# Estimates from a network trained on simulations (not first-principles results)

| formula | method | remark | separation work [J/m²] |
|---|---|---|---|
| trigonal CaCd2As2(0001) deposited on monoclinic Y2SiO5(20-1) | ML-r²SCAN+rVV10 | this method failed a lab check | 0.81 |